compound & symmetry & theory & result \\
\hline
orthorhombic Fe$_3$Co$_5$Ge$_4$ & Amm2, no. 38 & ML-DFT (r2SCAN) & N(E$_F$) 0.438 per eV per atom \\
monoclinic Ni$_2$Zr$_2$Ge & C2/c, no. 15 & ML-DFT (r2SCAN) & avg. Im ε$_{inter}$ for λ from 800 to 2500 nm 44.4 \\
CuGaS$_2$ (110) on LaOCl (001) & - & ML-r2SCAN+rVV10 with HSE06 band edges & conduction-band edge of the film above that of the substrate -1.16 eV \\
ZnSnGe2O6 & C2/c & ML-DFT (r2SCAN) & E$_{coh}$ with spin-orbit coupling 4.51 eV per atom \\